Surrogate-model predictions

At the ML-HSE06 level, the Ge–Pd complex (Ge(Si)–Pd(Si)) in silicon shows a binding energy of the complex for neutral pair from neutral constituents (positive if bound) of 0.1 eV.